# Estimates from a network trained on simulations for real and hypothetical materials (not calculations)

- La6SbPtS10 in Pmc21: ML-r2SCAN+rVV10 E_CB2 − E_CB1 0.14 eV
- ZnBr2 in Pna21: ML-r2SCAN+rVV10 E_CB2 − E_CB1 0.88 eV
- K2MgBr4 (potassium magnesium bromide) in P21/m: ML-r2SCAN+rVV10 E_CB2 − E_CB1 1.29 eV
- C13H15BrO3 in P21: ML-r2SCAN+rVV10 E_CB2 − E_CB1 0.01 eV